Estimated by a model fitted to DFT

Compound	Method	Remark	Work of separation per unit area [J/m2]
Pm-3m CoAl (110) on a Pnma GdScO3 (100) substrate	ML-r2SCAN+rVV10	this method failed a lab check: work of separation	1.5
Pm-3m Na3OCl (110) on a Fm-3m LaP (100) substrate	ML-r2SCAN+rVV10	-	0.9